Q: What does ML-r2SCAN+rVV10 give for the intermetallic Th₃Sc₄(145̄0) surface (space group R3̄)?
A: The work function is 3.49 eV.

Q: What does ML-HSE06 + spin-orbit coupling give for the InₓAl₁₋ₓP (x = 0.3125)/Al₀.₁₈₇₅Ga₀.₈₁₂₅As₀.₇₅P₀.₂₅ interface on Si(110) (remark: this method failed a lab check)?
A: The hole barrier from the first layer into the second is -0.65 eV.

Task: estimate the ML-r²SCAN result for the protactinium aluminum oxide Pa₃Al₄O₁₀ (space group R3̄m).
Answer: bulk modulus 195 GPa

Q: What does ML-r2SCAN+rVV10 give for the yttrium vanadium telluride Y₂VTe₅ (space group P6̄m2)?
A: The predicted band gap is 0.00 eV.

Q: What does ML-r2SCAN with HSE06 band edges give for magnesium replacing phosphorus (Mg_P) in thallium phosphide Tl₃P₁₁ (space group Cm) (remark: further charges may be stable)?
A: The transition level above valence band (0/-1) is 0.21 eV.

Q: What does ML-r2SCAN+rVV10 give for the rubidium gallium aluminum sulfide Rb₂GaAlS₄ (space group Fddd) (T = 300 K)?
A: The isotopically pure lattice thermal conductivity is 1.08 W/(m K).

Q: What does ML-r²SCAN give for Li₂La₄NbRuO₁₂ (space group P2)?
A: The formation energy is -3.00 eV per atom.

Task: estimate the ML-r2SCAN+rVV10 result for rhombohedral barium titanate (112̄0) covered by magnesium chloride (0001), fit 2 (remark: this method failed a lab check).
Answer: work of separation 0.23 J/m²

Q: What does ML-r²SCAN give for the gallium vanadium oxide GaVO₄ (space group P2₁/c)?
A: The predicted band gap is 3.37 eV.

Task: estimate the ML-r²SCAN result for ZnZrLaON glass (33.5 at.% Zn, 12.8 at.% Zr, 3 at.% La, 25.4 at.% O and 25.4 at.% N) (remark: a learned potential made the glass).
Answer: static dielectric constant 19.7

Task: estimate the ML-r²SCAN result for the (111) facet of scandium tantalum germanide Sc₂Ta₃Ge (space group P2/c).
Answer: surface energy 1.84 J/m²

Task: estimate the ML-r2SCAN+rVV10 with HSE06 band edges result for the interface between titanium aluminide (101) and lanthanum oxyorthosilicate (1̄01).
Answer: electron barrier 1.96 eV

Q: What does ML-r2SCAN+rVV10 with HSE06 band edges give for magnesium oxide (100) covered by PdCu₃ (110), fit 2 (remark: this method failed a lab check)?
A: The electron barrier is 3.41 eV.

Task: estimate the ML-r²SCAN result for the intermetallic Pa₂Co₆W(110) surface (space group Fm3̄m).
Answer: work function 3.98 eV

Q: What does ML-r²SCAN give for the neutral oxygen vacancy (V_O) in holmium gallium oxide Ho₃GaO₆ (space group Cmc2₁) (under oxygen-rich conditions)?
A: The formation energy is 5.08 eV.

Task: estimate the ML-r²SCAN result for Sr2NbGa3NiOs (space group Pnma).
Answer: mean linear thermal expansion at 300 K 11.1 ppm/K